Estimated by a model fitted to DFT

Calculations on R-3m KHoS2(0001)/R-3m La2GeI2(0001) with ML-estimated r2SCAN+rVV10 yield a work of separation W_sep of 0.22 J/m².
With ML-estimated r2SCAN+rVV10, we obtain for Pm-3m FeCo(110)/Cmcm CaPtO3(110) (remark: this method failed a lab check: work of separation) a work of separation W_sep of 3.19 J/m².
Calculations on I4/mmm Bi2O2Se(101)/Fm-3m Li2O(111) with ML-estimated r2SCAN+rVV10 yield a work of separation W_sep of 0.57 J/m².
Calculations on Pm-3n Nb3Sn(100)/P42/nmc HfO2(001) with ML-estimated r2SCAN+rVV10 (remark: this method failed a lab check: work of separation) yield a work of separation W_sep of 2.07 J/m².
With ML-estimated r2SCAN+rVV10, we obtain for Im-3m Ta(100)/Pm-3m Ti3AlC(110) a work of separation W_sep of 4.47 J/m².
With ML-estimated r2SCAN+rVV10, we obtain for Cmc21 Si2N2O(100)/I4/mmm RbAgO(101) a work of separation W_sep of 0.77 J/m².
Calculations on P-6m2 WC(11-20)/Ibam Ti6Ge5(110) with ML-estimated r2SCAN+rVV10 yield a work of separation W_sep of 4.36 J/m².
Calculations on P6/mmm YB2(11-20)/Cmcm NaAlF4(010) with ML-estimated r2SCAN+rVV10 (remark: this method failed a lab check: work of separation) yield a work of separation W_sep of 0.64 J/m².
Calculations on Pm-3m Sr3SnO(100)/I4/mcm Ni2B(110) with ML-estimated r2SCAN+rVV10 yield a work of separation W_sep of 2.52 J/m².
Calculations on Pm-3n Nb3Te(110)/Pna21 CdP2(100) with ML-estimated r2SCAN+rVV10 (remark: this method failed a lab check: work of separation) yield a work of separation W_sep of 2.97 J/m².
Calculations on P42/mnm MoO2(100) on I4/mmm TiAl3(101) with ML-estimated r2SCAN+rVV10 yield a work of separation W_sep of 2.88 J/m².
With ML-estimated r2SCAN+rVV10, we obtain for F-43m AlAs(111)A/P-3m1 Ge2As2Te5(0001) a work of separation W_sep of 0.58 J/m².
With ML-estimated r2SCAN+rVV10, we obtain for P6222 NbGe2(10-10)/P4/mmm NbIr(101) a work of separation W_sep of 3.55 J/m².
Calculations on Pm-3m TiIr3(100) on I-42m Cu2ZnGeSe4(001) with ML-estimated r2SCAN+rVV10 (remark: this method failed a lab check: work of separation) yield a work of separation W_sep of 2.63 J/m².
Calculations on Pnma Pt3Ge2(100) on I4/mmm NbGa3(101) with ML-estimated r2SCAN+rVV10 yield a work of separation W_sep of 3.1 J/m².
With ML-estimated r2SCAN+rVV10, we obtain for F-43m ZnS(110)/R-3m KLaO2(10-14) a work of separation W_sep of 0.64 J/m².